Machine-learning estimates, not calculations

[surrogate HSE06] monoclinic HfO2 [P21/c], interstitial F atom paired with the Cr_i defect at nearest-neighbour distance: binding energy for all-neutral constituents = 3.06 eV
[ML-HSE06] α-Al2O3, Be at a site normally held by Al directly beside an extra K atom between lattice sites: pair binding energy (Be_Al(+1) + K_i(+1) → Be_Al–K_i(+2)) = 0.42 eV
[estimated HSE06] wurtzite GaN, S_N-C_i complex: defect-pair binding energy for S_N(+1) + C_i(0) → S_N–C_i(+1) = -0.14 eV
[ML-estimated HSE06] 4H-SiC, complex of Cl at a C site and La substituting for C: binding energy (positive if they attract) (Cl_C(+1) + La_C(-1) → Cl_C–La_C(0)) = 1.07 eV